Machine-learning estimates for possibly hypothetical materials (not calculations)

We ran ML-r2SCAN+rVV10 on the LaOF(001)/ZnCN₂(110) interface (remark: this method failed a lab check) and found that its work of separation is 0.92 J/m².

When the Cu(111)/Rh(111) interface is calculated with ML-r2SCAN+rVV10 (remark: this method failed a lab check), the work of separation is 4.17 J/m².

We ran ML-r2SCAN+rVV10 on the HoNiSb(110)/Nb₃B₂(110) interface (remark: this method failed a lab check) and found that its work of separation is 3.27 J/m².

We ran ML-r2SCAN+rVV10 on the 1T'-MoTe₂(001)/CdZnTe₂(112) [zincblende (110)] interface (remark: this method failed a lab check) and found that its work of separation is 0.21 J/m².

We ran ML-r2SCAN+rVV10 on the TiIr₃(100)/AlInN₂(100) [wurtzite (11-20)] interface (remark: this method failed a lab check) and found that its work of separation is 3.52 J/m².

When the CuAl(11-2)/MgCN₂(01-12) interface is calculated with ML-r2SCAN+rVV10 (remark: this method failed a lab check), the work of separation is 0.68 J/m².

We ran ML-r2SCAN+rVV10 on P63/mmc Ti2AlN(0001) on Fd-3m Ge(110), fit 3 (remark: this method failed a lab check) and found that its work of separation is 3.61 J/m².

When the CoSi(100)/Bi(01-12) interface is calculated with ML-r2SCAN+rVV10 (remark: this method failed a lab check), the work of separation is 1.43 J/m².